Machine-learning estimates, not calculations

formula & functional & remark & work of separation [J/m²] \\
\hline
tetragonal YSi2(001)/cubic InSb(110) junction & ML-predicted r2SCAN+rVV10 & this method failed a lab check: work of separation & 0.8 \\
orthorhombic NbB(010)/cubic YSe(100) junction & ML-predicted r2SCAN+rVV10 & - & 2 \\